Machine-learning estimates, not calculations

With ML-r2SCAN+rVV10, we obtain for P4/mmm TaRu(110) on P63/mmc TiSe(10-10) a W_sep of 2.63 J m-2.